ML estimates for possibly hypothetical materials (not calculations).

[ML-r2SCAN meta-GGA] TlTc4Ir7W3 (space group P63), (21-31) surface: E_surf = 2.6 J/m^2